According to ML-r2SCAN, Ti3Sc on a hafnium silicate substrate (remark: a learned potential made the glass) has a W_sep (unrelaxed) of 3.45 J/m^2.
According to ML-r²SCAN+rVV10, InGa2As3 (space group #9) has a bulk modulus K of 69 GPa.